ML-r²SCAN predicts that OsMg2BaH8 (space group #131) has a hydrostatic bulk modulus of 54 GPa.
ML-r²SCAN predicts that lithium terbium tetraphosphate (space group #148) has a phonon free energy Fph(100 K) of 96.5 meV/atom.
ML-r²SCAN gives Rh2Se3O12 (space group #148) a mh* (ab plane) of 15.0 m0.
ML-r²SCAN gives the (0001) face of Hf3N2 (space group #164) a direction-averaged surface stress (tensile positive) of 1.91 N/m.
ML-r²SCAN predicts that ZnRhCoTi (space group #216) has a hydrostatic bulk modulus of 181 GPa.
ML-r2SCAN+rVV10 and r2SCAN predicts that TlRbCO3 (space group #2) has an average energy of the polar longitudinal-optic modes of 28.9 meV.
ML-r2SCAN+rVV10 gives Ta(110) on MgWO4(−111) (wolframite structure) (remark: this method failed a lab check) a wetting angle of 105 deg.
ML-r2SCAN+rVV10 gives BeMgTeS (space group #160) a crystal binding energy relative to isolated atoms of 3.83 eV atom⁻¹.
ML-r²SCAN gives K2NpMoO6 (space group Fm-3m) a min(E_non-FM) − EFM of -9 meV per magnetic atom.
ML-r2SCAN+rVV10 shifted to the HSE06 gap predicts that InBrF2 (space group #74) has a birefringence at 589 nm of 0.163.
ML-r²SCAN gives Ga2Au4Ba (space group #65) a longitudinal speed of sound of 2.98 km/s.
ML-r²SCAN gives GaPdZr (space group #190) a DOS(EF) of 0.375 per eV per atom.
ML-r²SCAN predicts that Ag18Zn12Sb3As (space group #115) has a predicted band gap in the presence of spin-orbit coupling of 0.00 eV.
ML-r²SCAN predicts that Cr5PdIr4 (space group P4/mmm) has a universal elastic anisotropy index of 0.72.
ML-r²SCAN gives Pd2Ni3Co (space group #65) a spin polarization at the Fermi level of -71 %.
ML-r²SCAN gives SnK2F8 (space group #12) a density of states effective mass of holes of 18.9 m0.
ML-HSE gives C26H22Be3N8O10 (space group #2) a predicted direct gap Eg^dir of 3.70 eV.
ML-r2SCAN+rVV10 predicts that ScLaCs2S4 (space group #164) has an energy offset of the second conduction band from the first of 0.15 eV.
ML-r²SCAN gives ZnBi2S4 (space group #62) a predicted direct gap Eg^dir of 1.78 eV.
ML-r²SCAN predicts that barium nickel tungstate (space group #139) has an average phonon frequency ⟨ω⟩ of 311 cm⁻¹.
ML-r2SCAN+rVV10 gives Fe2Ga2Se5S (space group #121) a minimum lattice contribution to the thermal conductivity of 0.488 W/m-K.
ML-r2SCAN+rVV10 predicts that the LiNbO2 (0001)/Au (111) interface has a shortest interfacial contact distance of 2.72 Å.
ML-r²SCAN gives YTi2Pt2In3 (space group Amm2) a shear sound velocity of 2.34 km/s.
ML-r2SCAN+U+rVV10 predicts that FeCs3I5 (space group #140) has an E(VB) − E(VB−1) in the spin channel of the valence-band maximum of 0.002 eV.
ML-r²SCAN predicts that Ba6Sc2O (space group Fm-3m) has a Debye temperature (ΘD) of 139 K.
ML-r²SCAN predicts that CeCaLi2S4 (space group #10) has an E(VB) − E(VB−1) of 0.155 eV.
ML-r²SCAN predicts that GaCa3As3 (space group #62) (at 300 K) has a κph with boundary scattering for 100 nm grains of 1.64 W/m-K.
ML-r²SCAN predicts that CrIn2LaS6 (space group #146) has an effective mass of electrons in the (001) plane of 2.70 m0.
ML-r²SCAN predicts that Zr8Se2S (space group #12) has a L* (CIELAB colour) of 78.2.
ML-r²SCAN gives Al2InLa9 (space group #123) a L* (CIELAB colour) of 86.3.
ML-r²SCAN gives TiMn5Al5NiN9 (space group P4/mmm) a dip position in the reflection spectrum of 500 nm.
ML-r2SCAN + spin-orbit coupling gives Bi3AlO6 (space group Cmc21) a spin-splitting coefficient αCB of 0.7597 eV Å.